Neural-network predictions for possibly hypothetical materials.

With ML-r2SCAN, we obtain for Nb3 Sc1 Ta1 Zn1 Zr7 (I-43m) an elastic shear modulus of 26.7 GPa.

With ML-HSE06, we obtain for F3 Ni1 Rb1 (Pm-3m) an electronic contribution to the dielectric constant of 2.41.

With ML-r2SCAN+rVV10, we obtain for CuRe3Bi2Se2 (P-1) a K0 of 53 GPa.

Calculations on Tm2Lu2IBr10Cl (R3m) with ML-HSE06 (remark: 4f levels left out) yield an estimated VBM–CBM gap of 4.46 eV.